crystal; theory; remark; electron barrier [eV]
tetragonal SrO2(001) covered by orthorhombic ZrSi(001); ML-r2SCAN+rVV10 with HSE06 band edges; this method failed a lab check; 2.70
tetragonal Cu2CdGeSe4(001) covered by tetragonal NbP(101); ML-r2SCAN+rVV10 with HSE06 band edges; this method failed a lab check; 0.24
tetragonal CuAlSe2(101) covered by cubic HoRh(110); ML-r2SCAN+rVV10 with HSE06 band edges; "this method failed a lab check; 4f levels left out"; 0.87
tetragonal AlInP2(100) [zincblende (110)] covered by cubic Rh2P(111); ML-r2SCAN+rVV10 with HSE06 band edges; this method failed a lab check; 1.13
cubic CsPbCl3(100) covered by cubic Ag(100); ML-r2SCAN+rVV10 with HSE06 band edges; this method failed a lab check; 0.51
rhombohedral Sb2Te3(0001) covered by monoclinic MoTe2(001); ML-r2SCAN+rVV10 with HSE06 band edges; this method failed a lab check; 0.09
trigonal BaMg2Sb2(10-11) covered by hexagonal NbSi2(10-10); ML-r2SCAN+rVV10 with HSE06 band edges; this method failed a lab check; 0.45
orthorhombic Bi2S3(100) covered by hexagonal MnSb(10-10); ML-r2SCAN+rVV10 with HSE06 band edges; this method failed a lab check; -0.16
monoclinic YTaO4(010) covered by cubic HoMg(100); ML-r2SCAN+rVV10 with HSE06 band edges; "this method failed a lab check; 4f levels left out"; 0.80
tetragonal BaTe2(112) covered by hexagonal C(0001); ML-r2SCAN+rVV10 with HSE06 band edges; this method failed a lab check; 1.12
monoclinic HfSe3(001) covered by tetragonal MoSi2(001); ML-r2SCAN+rVV10 with HSE06 band edges; this method failed a lab check; 0.20
tetragonal AgAlSe2(101) covered by tetragonal Nb3B2(100); ML-r2SCAN+rVV10 with HSE06 band edges; this method failed a lab check; 0.73
cubic NaCl(100) covered by cubic Ag(111), lattice match 2; ML-r2SCAN+rVV10 with HSE06 band edges; this method failed a lab check; 2.78
orthorhombic CaSnO3(100) covered by monoclinic TaAs2(20-1); ML-r2SCAN+rVV10 with HSE06 band edges; this method failed a lab check; 0.39
cubic GaP(110) covered by cubic ErAs(100); ML-r2SCAN+rVV10 with HSE06 band edges; "this method failed a lab check; 4f levels left out"; 1.21
orthorhombic GeSe(001) covered by hexagonal Ta4AlC3(0001); ML-r2SCAN+rVV10 with HSE06 band edges; this method failed a lab check; 0.73
cubic Cu2O(110) covered by hexagonal Nb5N6(10-10); ML-r2SCAN+rVV10 with HSE06 band edges; this method failed a lab check; 0.62
hexagonal GaN(11-20) covered by tetragonal TaO2(110); ML-r2SCAN+rVV10 with HSE06 band edges; this method failed a lab check; 0.55
rhombohedral NaLuS2(10-14) covered by orthorhombic TiSi(001); ML-r2SCAN+rVV10 with HSE06 band edges; this method failed a lab check; 0.91
hexagonal BaAl2O4(0001) covered by orthorhombic PdSi(101); ML-r2SCAN+rVV10 with HSE06 band edges; this method failed a lab check; 1.98
tetragonal SrO2(001) covered by cubic ZrB12(110); ML-r2SCAN+rVV10 with HSE06 band edges; this method failed a lab check; 3.21
orthorhombic BaTiO3(100) covered by tetragonal TiAl(110); ML-r2SCAN+rVV10 with HSE06 band edges; this method failed a lab check; 0.31
tetragonal CuAlSe2(101) covered by tetragonal Zr3Te(110); ML-r2SCAN+rVV10 with HSE06 band edges; this method failed a lab check; 0.81
monoclinic HfO2(10-1) covered by cubic Fe(110); ML-r2SCAN+rVV10 with HSE06 band edges; this method failed a lab check; 1.87
I41/amd YSi2(001) on F-43m BAs(110); ML-r2SCAN+rVV10 with HSE06 band edges; this method failed a lab check; 1.33
I41md TaP(001) on P-62m CaP(10-10); ML-r2SCAN+rVV10 with HSE06 band edges; this method failed a lab check; 0.26
Cmcm HfSi2(021) on I-42d MgGeAs2(110); ML-r2SCAN+rVV10 with HSE06 band edges; this method failed a lab check; 0.55
cubic AlP(110) covered by cubic Ag(110); ML-r2SCAN+rVV10 with HSE06 band edges; this method failed a lab check; 0.87
Pm-3n Mo3Ga(110) on I-4 InPS4(100); ML-r2SCAN+rVV10 with HSE06 band edges; this method failed a lab check; 1.77
Fm-3m Cu(100) on Pnma GdGaO3(001); ML-r2SCAN+rVV10 with HSE06 band edges; "this method failed a lab check; 4f levels left out"; 2.45
orthorhombic Ca2GeO4(101) covered by cubic Pt(111); ML-r2SCAN+rVV10 with HSE06 band edges; this method failed a lab check; 2.54
trigonal MgBe2N2(0001) covered by hexagonal MoP(10-10); ML-r2SCAN+rVV10 with HSE06 band edges; this method failed a lab check; 4.22